Surrogate-model predictions

a film of ilmenite-type CaSnO3 (01-12) on ZnSe (110) was studied in surrogate r²SCAN+rVV10, where its work of separation equals 0.93 J/m².
Fm-3m Rh(100) on R-3m Y2C(0001) was studied in surrogate r²SCAN+rVV10, where its work of separation equals 4.17 J/m².
a film of MgAu (110) on CuSe2 (101) was studied in surrogate r²SCAN+rVV10, where its work of separation equals 1.24 J/m².
Within surrogate r²SCAN+rVV10, a film of Pd7Se4 (110) on Ir2Si (001) is found to have a work of separation of 2.84 J/m².
a film of HfH2 (101) on NaMgF3 (010) was studied in surrogate r²SCAN+rVV10 (remark: this method failed a lab check: work of separation), where its work of separation equals 0.69 J/m².
Within surrogate r²SCAN+rVV10, a film of Sr2Nb5O9 (001) on ThSe (100) is found to have a work of separation of 2.1 J/m².
a film of MgAu (100) on TaB (010) was studied in surrogate r²SCAN+rVV10, where its work of separation equals 3.97 J/m².
fluorite-type BaF2 (110) with a CuPd (110) overlayer was studied in surrogate r²SCAN+rVV10 (remark: this method failed a lab check: a work of adhesion's change between two substrates), where its work of separation equals 0.49 J/m².
wurtzite-type GaN (10−10) with a Na (110) overlayer was studied in surrogate r²SCAN+rVV10 (remark: this method failed its lab check), where its work of separation equals 1.07 J/m².
Within surrogate r²SCAN+rVV10, a film of SrAg5 (11-21) on PtSb (10-10) is found to have a work of separation of 1.5 J/m².
I41md NbAs(101) on I41/amd TbVO4(110) was studied in surrogate r²SCAN+rVV10 (remark: this method failed a lab check: work of separation), where its work of separation equals 1.36 J/m².
Within surrogate r²SCAN+rVV10, Fm-3m HoAs(100) on Fm-3m Th(111) is found to have a work of separation of 1.77 J/m².
a film of Mo2B (001) on PaIr3 (110) was studied in surrogate r²SCAN+rVV10, where its work of separation equals 5.39 J/m².
a film of Ag3Sn (001) on Na2HgO2 (001) was studied in surrogate r²SCAN+rVV10 (remark: this method failed a lab check: work of separation), where its work of separation equals 0.44 J/m².
Within surrogate r²SCAN+rVV10, a film of IrO2 (100) on VIr3 (110) is found to have a work of separation of 3.87 J/m².
Within surrogate r²SCAN+rVV10, Fm-3m LuS(100) on Fm-3m PbTe(100) (remark: this method failed a lab check: work of separation) is found to have a work of separation of 0.98 J/m².